Formula	Symmetry	Theory	Estimated band gap [eV]
BeGe2P2	C2	ML-r2SCAN+rVV10	0.72
trigonal chromium nickel arsenide CrNiAs2	P-3m1, no. 164	ML-r²SCAN	0.00
monoclinic lead beryllium sulfide PbBe11S12	C2, no. 5	ML-r2SCAN+rVV10	1.88
monoclinic RaMg(SO4)2	C2/m, no. 12	ML-r²SCAN	6.45
orthorhombic C14H20Cl3IN2	Pnma, no. 62	ML-r2SCAN+rVV10	2.96
triclinic C26H38N2	P-1, no. 2	ML-r2SCAN+rVV10	3.77
triclinic Ag7PdPt5 intermetallic	P1, no. 1	ML-r²SCAN	0.00
trigonal BaLa2LuFeO7	P-3m1, no. 164	ML-r²SCAN	1.78